Estimates, from a fitted model

Columns: ML-estimated C12 [GPa]; ML-estimated heat of formation [eV atom⁻¹]; ML-estimated bulk modulus [GPa]
CaKF3: 22.8, -3.74, 50
SrTl0.85Cl0.15: 18.9, -0.68, 28
CuNiK3F7: 34.5, -2.60, 52
CuTlF3: 37.0, -1.86, 45
Sr2HBrF2: 29.3, -2.96, 51
CdCrErK2O5: 71, -2.41, 100
Tl2Se3: 15.3, -0.23, 22
NiW8: 197, 0.05, 320
SbNb8: 129, -0.15, 180
Ti0.7V0.3: 100, 0.00, 110
SiCO3 (R-3c, no. 167): 29.8, -2.09, 26
Cu0.99Au0.01: 123, -0.01, 140
Co23Se6: 103, -0.06, 140
MgSrO2: 64, -3.03, 110
CdCl: 19.8, -0.98, 23
MoCs2F6: 13.8, -2.94, 19